Machine-learning estimates, not calculations

At the ML-estimated HSE06 level, Nb on Si's site next to interstitial Ni in Si-I shows a binding energy of the 0 complex of 0.17 eV.

According to ML-estimated HSE06, B on Ge's site next to C on Ge's site in zinc-blende SiGe (an ordered alloy) has a pair binding energy at total charge -1 of -0.27 eV.

According to surrogate HSE06, a lutetium atom occupying a hafnium site next to a K_i interstitial in monoclinic HfO2 has a binding energy (positive if they attract) (Lu_Hf(-1) + K_i(-1) → Lu_Hf–K_i(-2)) of 0.05 eV.

According to ML-estimated HSE06, the 1NN complex of the Cu interstitial with the Cu interstitial in α-quartz SiO2 has a binding energy with the Fermi level at mid-gap of -0.91 eV.

According to ML-predicted HSE06, the first-neighbour pair formed by the Mg_Si substitutional defect and one Cu atom in an interstitial position in orthorhombic Si2N2O has a complex binding energy for total charge -3 of -0.48 eV.

At the estimated HSE06 level, Se substituting for N beside a Li atom occupying an Al site in wurtzite AlN shows a binding energy (positive if they attract) (Fermi level at the conduction band's bottom) of 1.74 eV.

At the ML-predicted HSE06 level, Ni at an interstitial site paired with interstitial Be at nearest-neighbour distance in zinc-blende InP shows a E_B (neutral) of 0.45 eV.

According to ML-HSE06, a complex of Ti on the Ge site and an extra, interstitial K atom in quartz-type GeO2 has a binding energy with the Fermi level at mid-gap of 0.19 eV.

According to ML-estimated HSE06, Sn on Ga's site next to interstitial vanadium (V, which isn't a vacancy) in wurtzite GaN (space group P63mc) has a binding energy E$_b$ for (Sn$_\text{Ga}$–vanadium$_\text{i}$)[+4] formed from Sn$_\text{Ga}$[+1] + vanadium$_\text{i}$[+3] (isolated defects minus complex) of -1.45 eV.

According to estimated HSE06, Si on C's site next to Zn on Si's site in 4H-SiC (space group P63mc) has a binding energy (positive if they attract) (between neutral defects) of 1.73 eV.

At the surrogate HSE06 level, Mn on Al's site next to N on O's site in sapphire (Al2O3) shows a binding energy for all-neutral constituents of 1.06 eV.

According to estimated HSE06, Al on the Hf sublattice with Sn at a site normally held by Si as its nearest neighbour in hafnon, HfSiO4 has a complex binding energy for total charge -1 of 0.43 eV.

At the ML-HSE06 level, a W_Zr substitution beside magnesium at a zirconium site in m-ZrO2 shows a reaction energy gain for Mg_Zr(-2) + W_Zr(-1) → Mg_Zr–W_Zr(-3) of -0.25 eV.

According to ML-HSE06, S on N's site next to a vacancy of Si in β-Si3N4 has a pair binding energy at total charge -2 of 4.42 eV.

At the ML-estimated HSE06 level, the nearest-neighbour pair of substitutional Nb on the Ga site and As at a site normally held by Ga in ZB GaAs shows a defect-pair binding energy for As_Ga(+1) + Nb_Ga(0) → As_Ga–Nb_Ga(+1) of 0.27 eV.

According to estimated HSE06, calcium at an indium site paired with interstitial oxygen in bixbyite In2O3 (space group Ia-3) has a complex binding energy, Ca_In(-1) + O_i(+1) → Ca_In–O_i(0) of 1.09 eV.

At the ML-HSE06 level, Ga on W's site next to interstitial H in bulk 2H-WSe2 shows a binding energy (positive if they attract) (Ga_W(-2) + H_i(+1) → Ga_W–H_i(-1)) of 1.09 eV.

At the ML-predicted HSE06 level, a Na_i interstitial beside substitutional Zr on the Ti sublattice in tetragonal SrTiO3 shows a binding energy for E_F pinned at mid-gap of -0.18 eV.

According to ML-predicted HSE06, a complex of Hf on the In sublattice and the Li-on-In substitution at nearest-neighbour separation in crystalline InGaZnO4, with Ga and Zn ordered in rows has a binding energy (positive if they attract) (between neutral defects) of 2.88 eV.

According to ML-estimated HSE06, the first-neighbour pair formed by the H_i defect and interstitial Li in wurtzite ZnO has an energy lowering upon pairing, H_i(+1) + Li_i(+1) → H_i–Li_i(+2) of -0.34 eV.

According to surrogate HSE06, the Mg_B-Ta_B pair in bulk hexagonal BN has a complex binding energy with E_F at the valence band's top of 0.32 eV.

At the ML-estimated HSE06 level, the Nb-on-Si substitution and the Sn_Zr substitutional defect on neighbouring sites in zircon, ZrSiO4 shows a binding energy evaluated at the valence band's top of 0 eV.

According to estimated HSE06, the C_Ga-Hf_Ga pair in β-Ga2O3 has an association energy for C_Ga(+1) + Hf_Ga(+1) + 2 e⁻ → C_Ga–Hf_Ga(0) of 0.39 eV.

At the estimated HSE06 level, the H_i-K_i complex in MgO (space group Fm-3m) shows an energy lowering upon pairing, H_i(-1) + K_i(+1) → H_i–K_i(0) of 0.78 eV.